Within ML-r2SCAN, Fe8Zn23Ag (P4/mmm, tetragonal) is found to have an energy gain of the FM state over the most stable alternative spin configuration of -4 meV per magnetic atom.